Estimated by a model fitted to DFT

surrogate r2SCAN+rVV10 run on body-centered tetragonal In(001) on top of trigonal ZrTe₂(0001) finished: work of separation = 0.53 J/m²
surrogate r2SCAN+rVV10 run on cubic Laves phase YNi₂(111) on top of α-Ga(100) finished: work of separation = 3.31 J/m²
surrogate r2SCAN+rVV10 run on orthorhombic CaAg(001) on top of tetragonal SrHCl(001) (remark: this method failed a lab check: work of separation) finished: work of separation = 0.33 J/m²
surrogate r2SCAN+rVV10 run on tetragonal Zr₃Te(110) on top of cubic Ca(110) finished: work of separation = 1.73 J/m²
surrogate r2SCAN+rVV10 run on tetragonal Nb₃Si(100) on top of cubic ZrN(100) finished: work of separation = 2.69 J/m²
surrogate r2SCAN+rVV10 run on cubic NbN(100) on top of cubic Ca(110) finished: work of separation = 1.32 J/m²
surrogate r2SCAN+rVV10 run on bcc Nb(110) on top of AlB2-type ThNi₂(0001) finished: work of separation = 4.51 J/m²
surrogate r2SCAN+rVV10 run on tetragonal TiH₂(101) on top of tetragonal Zr₂Si(101) finished: work of separation = 2.25 J/m²
surrogate r2SCAN+rVV10 run on L12 ThRh₃(100) on top of cubic ScAl₃(111) finished: work of separation = 4.91 J/m²
surrogate r2SCAN+rVV10 run on rhombohedral GeTe(112̄0) on top of skutterudite IrAs₃(110) finished: work of separation = 1.3 J/m²
surrogate r2SCAN+rVV10 run on pyrite-type PdAs₂(100) on top of orthorhombic Hf₃AlN(021) finished: work of separation = 3.24 J/m²
surrogate r2SCAN+rVV10 run on trigonal CdAs₂O₆(101̄1) on top of tetragonal SnO₂(100) finished: work of separation = 1.25 J/m²
surrogate r2SCAN+rVV10 run on rock-salt KH(110) on top of tetragonal AlInAs₂(001) [zincblende (100)] finished: work of separation = 1.09 J/m²
surrogate r2SCAN+rVV10 run on Pb(001) in contact with YF₃(010) (β-YF3 structure) (remark: this method failed a lab check: a work of adhesion's change between two substrates) finished: work of separation = 0.27 J/m²
surrogate r2SCAN+rVV10 run on orthorhombic VB(001) on top of cubic SrF₂(110) (remark: this method failed a lab check: work of separation) finished: work of separation = 0.98 J/m²
surrogate r2SCAN+rVV10 run on zircon-type CaCrO₄(101) on top of tetragonal AlGaAs₂(100) [zincblende (110)] finished: work of separation = 0.91 J/m²
surrogate r2SCAN+rVV10 run on P-6m2 WN(0001) on Pm-3m YMg(100) finished: work of separation = 5.31 J/m²
surrogate r2SCAN+rVV10 run on tetragonal V₃B₂(100) on top of fcc Au(100) finished: work of separation = 4.04 J/m²
surrogate r2SCAN+rVV10 run on trigonal TiSe₂(0001) on top of trigonal La₂O₃(0001) (remark: this method failed a lab check: work of separation) finished: work of separation = 0.41 J/m²
surrogate r2SCAN+rVV10 run on B2 HoRh(111) on top of TiSi2-type RuAl₂(101) (remark: this method failed a lab check: work of separation) finished: work of separation = 3.47 J/m²
surrogate r2SCAN+rVV10 run on Cmcm HfTe5(010) on P4/mmm TiAl(001) finished: work of separation = 2.37 J/m²
surrogate r2SCAN+rVV10 run on orthorhombic FeP₂(010) on top of α-B₆O(011̄2) finished: work of separation = 3.67 J/m²
surrogate r2SCAN+rVV10 run on monoclinic NbAs₂(201̄) on top of cubic Ta₃Al₂C(100) finished: work of separation = 2.88 J/m²
surrogate r2SCAN+rVV10 run on monoclinic SrNb₂O₆(010) on top of CsCl-type TlCl(110) finished: work of separation = 0.66 J/m²
surrogate r2SCAN+rVV10 run on hexagonal MgTe(101̄0) on top of orthorhombic antiperovskite Sr₃SiO(010) finished: work of separation = 1.16 J/m²
surrogate r2SCAN+rVV10 run on orthorhombic BaSiO₃(001) on top of cubic SnTe(100) finished: work of separation = 0.49 J/m²
surrogate r2SCAN+rVV10 run on tetragonal Ta₂Ni(211) on top of cubic LaMg(100) finished: work of separation = 2.7 J/m²
surrogate r2SCAN+rVV10 run on Pb(111) in contact with OsO₂(110) (rutile structure) (remark: this method has passed no lab check, and failed one on pairs that react) finished: work of separation = 1.36 J/m²
surrogate r2SCAN+rVV10 run on orthorhombic Fe₃C(110) on top of trigonal CaMg₂Sb₂(0001) (remark: this method failed a lab check: work of separation) finished: work of separation = 1.64 J/m²
surrogate r2SCAN+rVV10 run on C15 PrMg₂(111) on top of trigonal CaMg₂Sb₂(0001) (remark: this method failed a lab check: work of separation) finished: work of separation = 1.24 J/m²
surrogate r2SCAN+rVV10 run on orthorhombic W₂C(010) on top of orthorhombic YAlO₃(110) (remark: this method failed a lab check: work of separation) finished: work of separation = 2.55 J/m²
surrogate r2SCAN+rVV10 run on I41md NbP(101) on R-3m KDyS2(10-14) (remark: this method failed a lab check: work of separation) finished: work of separation = 0.98 J/m²